Predictions of a model fitted to DFT for real and hypothetical materials.

Cmcm CrB(010) on Pnma TcP3(100) was studied in ML-r²SCAN+rVV10 (remark: this method failed a lab check), where its separation work equals 3.9 J/m^2.
Within ML-r²SCAN+rVV10, the YSe(100) [Fm-3m]/Ca<sub>2</sub>ZnN<sub>2</sub>(110) [I4/mmm] interface (remark: this method failed a lab check) is found to have a separation work of 1.1 J/m^2.
the HfMo<sub>2</sub>(111) [Fd-3m]/Nb<sub>5</sub>Ge<sub>3</sub>(101) [I4/mcm] interface was studied in ML-r²SCAN+rVV10 (remark: this method failed a lab check), where its separation work equals 5.0 J/m^2.
Within ML-r²SCAN+rVV10, I4/mmm Hf3Te2(001) on P4/nmm Ta2Se(001) (remark: this method failed a lab check) is found to have a separation work of 0.4 J/m^2.
Within ML-r²SCAN+rVV10, the Ni<sub>3</sub>Se<sub>2</sub>(10-11) [R32]/CuSbS<sub>2</sub>(001) [Pnma] interface (remark: this method failed a lab check) is found to have a separation work of 0.6 J/m^2.
the CuAlS<sub>2</sub>(101) [I-42d]/FeSn(0001) [P6/mmm] interface was studied in ML-r²SCAN+rVV10 (remark: this method failed a lab check), where its separation work equals 1.5 J/m^2.
the V<sub>3</sub>B<sub>4</sub>(001) [Immm]/CsPbBr<sub>3</sub>(010) [Pnma] interface was studied in ML-r²SCAN+rVV10 (remark: this method failed a lab check), where its separation work equals 1.6 J/m^2.
the NaBiO<sub>3</sub>(0001) [R-3]/CaTi<sub>2</sub>O<sub>4</sub>(010) [Cmcm] interface was studied in ML-r²SCAN+rVV10 (remark: this method failed a lab check), where its separation work equals 3.6 J/m^2.
the LiTa<sub>3</sub>O<sub>8</sub>(010) [C2/c]/MgGeAs<sub>2</sub>(001) [I-42d] interface was studied in ML-r²SCAN+rVV10 (remark: this method failed a lab check), where its separation work equals 1.1 J/m^2.
Within ML-r²SCAN+rVV10, the Dy<sub>2</sub>O<sub>3</sub>(110) [Ia-3]/Cu<sub>3</sub>TaS<sub>4</sub>(110) [P-43m] interface (remark: this method failed a lab check) is found to have a separation work of 1.1 J/m^2.
Within ML-r²SCAN+rVV10, the ScPtSb(100) [F-43m]/GaN(11-20) [P6<sub>3</sub>mc] interface (remark: this method failed a lab check) is found to have a separation work of 1.5 J/m^2.
Within ML-r²SCAN+rVV10, the CaO<sub>2</sub>H<sub>2</sub>(0001) [P-3m1]/Zr<sub>3</sub>GeO<sub>8</sub>(001) [I-42m] interface (remark: this method failed a lab check) is found to have a separation work of 0.7 J/m^2.